Predictions of a model fitted to DFT for known or invented materials

compound  theory  remark  density [g/cm³]
amorphous germanium-selenium-sulfur (24 at.% Ge, 72 at.% Se and 4 at.% S)  ML-r2SCAN+rVV10  a learned potential made the glass  4.06
amorphous Zr36Si35Y29 oxide  ML-r2SCAN+rVV10  a learned potential made the glass  4.37
amorphous Ta35Au58Ti7  ML-r²SCAN  a learned potential made the glass  15.58
amorphous Al87Ta8Nb5 oxide  ML-r2SCAN+rVV10  a learned potential made the glass  3.91
amorphous germanium-silicon-selenium (24 at.% Ge, 18 at.% Si and 58 at.% Se)  ML-r2SCAN+rVV10  a learned potential made the glass  3.98
amorphous Hf₂₉.₃Mg₆O₆₄.₇  ML-r2SCAN+rVV10  a learned potential made the glass  8.81
amorphous iron-aluminum-boron (52 at.% Fe, 13 at.% Al and 35 at.% B)  ML-r²SCAN  a learned potential made the glass  6.19
amorphous Zr₁₄Al₁₀.₉Hf₇.₄Si₆.₆O₃₈.₅N₂₂.₆  ML-r2SCAN+rVV10  a learned potential made the glass  5.49
amorphous Zr₁₉.₉Si₆.₂Al₅.₈Ti₂.₄O₆₅.₇  ML-r2SCAN+rVV10  a learned potential made the glass  4.47
amorphous Si₁₆.₂Al₈.₇W₇.₄O₆₇.₇  ML-r2SCAN+rVV10  a learned potential made the glass  3.36
amorphous Si₂₆.₄Al₈.₉B₅.₃O₃₀.₃N₂₉.₁  ML-r2SCAN+rVV10  a learned potential made the glass  2.73
amorphous Si58Mg36B6 oxynitride with 54% N  ML-r2SCAN+rVV10  a learned potential made the glass  2.83
amorphous iron-cobalt-hafnium-boron (60 at.% Fe, 8 at.% Co, 6 at.% Hf and 26 at.% B)  ML-r²SCAN  a learned potential made the glass  8.16
amorphous Ge27As21Sb25Te27  ML-r2SCAN+rVV10  a learned potential made the glass  5.58
amorphous Y₂₇.₂Ga₁₇.₄O₃₂.₇N₂₂.₇  ML-r2SCAN+rVV10  a learned potential made the glass  5.19
amorphous silicon-arsenic-selenium (15 at.% Si, 22 at.% As and 63 at.% Se)  ML-r2SCAN+rVV10  a learned potential made the glass  3.85
amorphous Hf₂₅Al₁₆O₂₉.₅N₂₉.₅  ML-r2SCAN+rVV10  a learned potential made the glass  7.87
amorphous gallium-selenium (61 at.% Ga and 39 at.% Se)  ML-r2SCAN+rVV10  a learned potential made the glass  5.04
amorphous Fe20Co41Ni22Zr17  ML-r²SCAN  a learned potential made the glass  8.19
amorphous La₄₄.₉O₃₀.₉N₂₄.₃  ML-r2SCAN+rVV10  a learned potential made the glass  6.03
amorphous Ta57Te43 oxide  ML-r2SCAN+rVV10  a learned potential made the glass  6.63
amorphous Sn₁₇.₇Zn₁₄.₄Mg₅.₈Ca₃.₃O₅₈.₈  ML-r2SCAN+rVV10  a learned potential made the glass  5.70
amorphous Al40Te32Zr28 oxide  ML-r2SCAN+rVV10  a learned potential made the glass  4.70
amorphous La₁₃.₃W₁₀.₅Nb₇.₁O₆₉.₁  ML-r2SCAN+rVV10  a learned potential made the glass  5.90